{"compound": "HfO2(001) [P4_2/nmc] with a GaP(110) [F-43m] overlayer", "method": "ML-r2SCAN+rVV10 with HSE06 band edges", "valence band offset of GaP with respect to HfO2 [eV]": 3.62}
{"compound": "I-42d CuBSe2(103) on P-31m PbSb2O6(10-12)", "method": "ML-r2SCAN+rVV10 with HSE06 band edges", "valence band offset of CuBSe2 with respect to PbSb2O6 [eV]": 1.97}
{"compound": "FeP2(010) [Pnnm] with a PbSe(110) [Fm-3m] overlayer", "method": "ML-r2SCAN+rVV10 with HSE06 band edges", "valence band offset of PbSe with respect to FeP2 [eV]": 0.71}
{"compound": "SiO2(01-11) [P3_221] with a Sr4As2O(001) [I4/mmm] overlayer", "method": "ML-r2SCAN+rVV10 with HSE06 band edges", "valence band offset of Sr4As2O with respect to SiO2 [eV]": 4.97}
{"compound": "CuInSe2(110) [I-42d] with a Rb2O(111) [Fm-3m] overlayer, coincidence cell 2", "method": "ML-r2SCAN+rVV10 with HSE06 band edges", "valence band offset of Rb2O with respect to CuInSe2 [eV]": 0.41}
{"compound": "AgCd2GaS4(110) [Pmn2_1] with a Ga2O3(100) [C2/m] overlayer", "method": "ML-r2SCAN+rVV10 with HSE06 band edges", "valence band offset of Ga2O3 with respect to AgCd2GaS4 [eV]": -1.84}
{"compound": "GdTaO4(001) [P2/c] with a MgO(100) [Fm-3m] overlayer", "method": "ML-r2SCAN+rVV10 with HSE06 band edges", "remark": "4f levels left out", "valence band offset of MgO with respect to GdTaO4 [eV]": 1.08}
{"compound": "Pnma SrCaGe(100) on P63/mmc WSe2(0001)", "method": "ML-r2SCAN+rVV10 with HSE06 band edges", "valence band offset of SrCaGe with respect to WSe2 [eV]": 1.07}
{"compound": "GaP(110) [F-43m] with a Li2O(111) [Fm-3m] overlayer", "method": "ML-r2SCAN+rVV10 with HSE06 band edges", "valence band offset of Li2O with respect to GaP [eV]": -0.47}
{"compound": "BN(110) [F-43m] with a LaAlO3(10-11) [R-3c] overlayer", "method": "ML-r2SCAN+rVV10 with HSE06 band edges", "valence band offset of LaAlO3 with respect to BN [eV]": -1.85}
{"compound": "SnO2(100) [P4_2/mnm] with a Na2PtO2(011) [Immm] overlayer", "method": "ML-r2SCAN+rVV10 with HSE06 band edges", "valence band offset of Na2PtO2 with respect to SnO2 [eV]": 2.69}
{"compound": "Cu2SiS3(010) [Cc] with a GdScO3(100) [Pnma] overlayer", "method": "ML-r2SCAN+rVV10 with HSE06 band edges", "remark": "4f levels left out", "valence band offset of GdScO3 with respect to Cu2SiS3 [eV]": -2.81}
{"compound": "InGaZnO4(11-20) [R3m] with a SrCl2(110) [Fm-3m] overlayer", "method": "ML-r2SCAN+rVV10 with HSE06 band edges", "valence band offset of SrCl2 with respect to InGaZnO4 [eV]": -0.68}
{"compound": "Al2O3(0001) [R-3c] with a Sr4As2O(001) [I4/mmm] overlayer", "method": "ML-r2SCAN+rVV10 with HSE06 band edges", "valence band offset of Sr4As2O with respect to Al2O3 [eV]": 3.99}
{"compound": "BaMg2Sb2(10-11) [P-3m1] with a PbI2(0001) [P6_3mc] [4H polytype] overlayer", "method": "ML-r2SCAN+rVV10 with HSE06 band edges", "valence band offset of PbI2 with respect to BaMg2Sb2 [eV]": -2.68}
{"compound": "ZnF2(101) [P4_2/mnm] with a MgO2H2(0001) [P-3m1] overlayer", "method": "ML-r2SCAN+rVV10 with HSE06 band edges", "valence band offset of MgO2H2 with respect to ZnF2 [eV]": 3.57}
{"compound": "Bi2Al4O9(010) [Pbam] with a MgB7(001) [Imma] overlayer", "method": "ML-r2SCAN+rVV10 with HSE06 band edges", "valence band offset of MgB7 with respect to Bi2Al4O9 [eV]": 2.00}
{"compound": "P-6m2 GaSe(0001) on F-43m ScPdSb(110)", "method": "ML-r2SCAN+rVV10 with HSE06 band edges", "valence band offset of GaSe with respect to ScPdSb [eV]": -1.56}
{"compound": "SrZn2As2(0001) [P-3m1] with an InSe(0001) [P6_3/mmc] overlayer", "method": "ML-r2SCAN+rVV10 with HSE06 band edges", "valence band offset of InSe with respect to SrZn2As2 [eV]": -1.29}
{"compound": "Fm-3m CsF(100) on F-43m BeS(100), fit 3", "method": "ML-r2SCAN+rVV10 with HSE06 band edges", "valence band offset of CsF with respect to BeS [eV]": -2.79}
{"compound": "Si(100) [Fd-3m] with an OsAl2(001) [I4/mmm] overlayer, coincidence cell 3", "method": "ML-r2SCAN+rVV10 with HSE06 band edges", "valence band offset of OsAl2 with respect to Si [eV]": -0.27}
{"compound": "ZrO2(110) [Fm-3m] with a SrP(10-10) [P-62m] overlayer, coincidence cell 2", "method": "ML-r2SCAN+rVV10 with HSE06 band edges", "valence band offset of SrP with respect to ZrO2 [eV]": 3.54}
{"compound": "Ba2BiSbO6(01-12) [R-3] with a MgTe2(100) [Pa-3] overlayer", "method": "ML-r2SCAN+rVV10 with HSE06 band edges", "valence band offset of MgTe2 with respect to Ba2BiSbO6 [eV]": 0.48}
{"compound": "KDyS2(10-14) [R-3m] with a BN(100) [F-43m] overlayer", "method": "ML-r2SCAN+rVV10 with HSE06 band edges", "remark": "4f levels left out", "valence band offset of BN with respect to KDyS2 [eV]": 0.27}